Surrogate-model predictions

| Formula | Space group | System | Method | Remark | Result |
|---|---|---|---|---|---|
| LaAlO3 | R-3c | Zr interstitial, q = +2, rhombohedral | ML-estimated HSE06 | - | migration barrier 1.79 eV |
| bulk 2H-WSe2 | - | nearest-neighbor pair of an extra, interstitial hydrogen atom and silicon on the tungsten site | surrogate HSE06 | - | fixed-charge binding energy for Si_W(-2) + H_i(+1) → Si_W–H_i(-1) 1.45 eV |
| alpha-quartz SiO2 | P3221 | oxygen atom at an interstitial site next to interstitial silicon | estimated HSE06 | shallow levels aren't counted | thermodynamic charge transition level (-1/-2) from the valence band 7.08 eV |
| zinc-blende ZnSe | F-43m | W_Zn-K_i complex | ML-predicted HSE06 | - | binding energy (positive if they attract) (W_Zn(-1) + K_i(+1) → W_Zn–K_i(0)) 0.6 eV |
| hexagonal La2O3 | - | Al on La's site next to B on La's site | estimated HSE06 | shallow levels aren't counted | position of the +1/0 level above the VBM 0.86 eV |
| monoclinic gallium oxide | - | complex formed by a vacant O site and an interstitial vanadium atom | ML-predicted HSE06 | - | binding energy (positive if they attract) (v_O(+2) + vanadium_i(+3) → v_O–vanadium_i(+5)) -1.46 eV |
| β-Si3N4 | - | one C atom in an interstitial position in the first coordination shell of Na substituting for Si | ML-predicted HSE06 | shallow levels aren't counted | transition level for +1/0 relative to the VBM 1.08 eV |
| ZnO | - | substitutional Re on the Zn sublattice diffusing with a Zn vacancy with charge -2, wurtzite | estimated r2SCAN | - | migration energy 1.55 eV |
| CaF2 | Fm-3m | N(F) diffusing via V(F) carrying total charge +1, fluorite-type | ML-estimated HSE06 | - | migration energy 1.34 eV |
| corundum (Al2O3) | - | O_i defect and substitutional P on the O site side by side | ML-predicted HSE06 | shallow levels aren't counted | +3/+2 ionization level above the VBM 2.22 eV |
| orthorhombic YF3 | - | +3 state of interstitial Sc | surrogate r2SCAN | - | activation energy for migration 1.97 eV |
| Hf0.5Zr0.5O2 in hafnia's polar orthorhombic form, with Hf and Zr in alternate (001) planes | - | La substituting for Zr next to Te in place of one O atom | ML-HSE06 | shallow levels aren't counted | transition level below conduction band (+5/+3) 4.54 eV |
| wurtzite GaN | - | Cu on the Ga sublattice paired with the Li_i defect at nearest-neighbour distance | surrogate HSE06 | - | binding energy at E_F = the conduction band's bottom 1.56 eV |
| 4H-SiC | - | P on the Si site next to Sb substituting for Si | estimated HSE06 | shallow levels aren't counted | transition level above valence band (+2/0) 2.85 eV |
| monoclinic HfO2 | - | F on O's site next to interstitial Li | ML-HSE06 | - | energy released by the reaction F_O(-1) + Li_i(-1) → F_O–Li_i(-2) 0.57 eV |
| cubic Y2O3 | - | complex of W at an Y site and Zn at an Y site | ML-estimated HSE06 | shallow levels aren't counted | (0/-1) level measured from the valence band maximum 4.66 eV |
| ZrO2 | P21/c | As_int in the +1 charge state, monoclinic | surrogate HSE06 | - | hopping barrier for long-range diffusion 2.74 eV |
| wurtzite AlN | - | Se_N-Y_Al complex | ML-estimated HSE06 | - | association energy for Se_N(+1) + Y_Al(0) → Se_N–Y_Al(+1) -0.02 eV |
| Y3Al5O12 | - | W interstitial with charge +6, garnet | surrogate r2SCAN | - | activation energy for migration 1.95 eV |
| InGaZnO4 | P2/m | Ca_In substitutional defect adjacent to W substituting for Zn, an ordered alloy | ML-HSE06 | shallow levels aren't counted | +1/0 thermodynamic level (from VBM) 2.97 eV |
| bulk hexagonal BN | - | Sc occupying one B site and Sr on the B sublattice on neighbouring sites | ML-predicted HSE06 | shallow levels aren't counted | thermodynamic charge transition level (+2/+1) from the valence band 0.15 eV |
| CdTe | F-43m | S_Te-V_Te pair [0], zinc-blende | ML-r2SCAN | - | activation energy for migration 1.59 eV |
| zircon (ZrSiO4) | - | interstitial Cu in the first coordination shell of an extra N atom between lattice sites | estimated HSE06 | - | stabilization energy of the pair in Cu_i(-1) + N_i(-2) → Cu_i–N_i(-3) 0.1 eV |
| TiO2 | P42/mnm | +2 state of Mn in interstitial configuration, rutile | ML-predicted HSE06 | - | migration barrier 0.95 eV |